Surrogate-model predictions:

When Rh2PtCdIn2 (Pmc2_1, no. 26) is calculated with ML-GGA-PBEsol, the E_f is -0.36 eV/atom.